Machine-learning estimates, not calculations

At the ML-predicted r2SCAN+rVV10 level, cubic Ti<sub>2</sub>C(100) on PbFCl-type BaHBr(001) (remark: this method failed a lab check: work of separation) shows an interfacial work of separation of 0.5 J m-2.
At the ML-predicted r2SCAN+rVV10 level, hexagonal Hf<sub>2</sub>S(0001) on chalcopyrite AgGaTe<sub>2</sub>(110) (remark: this method failed a lab check: work of separation) shows an interfacial work of separation of 2.4 J m-2.
At the ML-predicted r2SCAN+rVV10 level, the Mo<sub>2</sub>C(110) (ζ-Fe2N structure)–Co(0001) interface (remark: this method has passed no lab check, and failed one on pairs that react) shows an interfacial work of separation of 3.9 J m-2.
According to ML-predicted r2SCAN+rVV10, tetragonal Ir<sub>3</sub>Si(101) on γ-AgI(111)B (remark: this method failed a lab check: work of separation) has an interfacial work of separation of 1.3 J m-2.
According to ML-predicted r2SCAN+rVV10, rhombohedral Pt<sub>2</sub>Te<sub>3</sub>(0001) on cubic FeNi<sub>3</sub>(100) has an interfacial work of separation of 1.9 J m-2.
According to ML-predicted r2SCAN+rVV10, hexagonal Ru<sub>7</sub>B<sub>3</sub>(0001) on orthorhombic TiSi(001) has an interfacial work of separation of 5.1 J m-2.
At the ML-predicted r2SCAN+rVV10 level, trigonal IrGe<sub>4</sub>(10-11) on tetragonal Ba<sub>2</sub>PbO<sub>4</sub>(001) (remark: this method failed a lab check: work of separation) shows an interfacial work of separation of 1.4 J m-2.
At the ML-predicted r2SCAN+rVV10 level, Os(0001) on Nb2C(01−11) (anti-CdI2 structure) (remark: this method has passed no lab check, and failed one on pairs that react) shows an interfacial work of separation of 4.8 J m-2.
At the ML-predicted r2SCAN+rVV10 level, fcc Al(111) on orthorhombic SrZnO<sub>2</sub>(001) (remark: this method failed a lab check: work of separation) shows an interfacial work of separation of 1.5 J m-2.
According to ML-predicted r2SCAN+rVV10, fcc Au(111) on rhombohedral LaCuO<sub>3</sub>(10-14) has an interfacial work of separation of 1.3 J m-2.
According to ML-predicted r2SCAN+rVV10, pyrite-type PdSb<sub>2</sub>(111) on rhombohedral La<sub>2</sub>GeI<sub>2</sub>(0001) (remark: this method failed a lab check: work of separation) has an interfacial work of separation of 0.6 J m-2.
At the ML-predicted r2SCAN+rVV10 level, fcc Th(110) on hexagonal MoC(11-20) shows an interfacial work of separation of 4.2 J m-2.
At the ML-predicted r2SCAN+rVV10 level, hexagonal Hf(10-10) on hexagonal Nb<sub>3</sub>S<sub>4</sub>(10-10) shows an interfacial work of separation of 2.5 J m-2.
At the ML-predicted r2SCAN+rVV10 level, Pnma SrNbO3(010) on Pa-3 CuS2(110) shows an interfacial work of separation of 1.9 J m-2.
According to ML-predicted r2SCAN+rVV10, hexagonal Ti(10-11) on fcc Ac(100) has an interfacial work of separation of 2.3 J m-2.
According to ML-predicted r2SCAN+rVV10, cubic ScS(100) on monoclinic NbSe<sub>3</sub>(001) has an interfacial work of separation of 1.2 J m-2.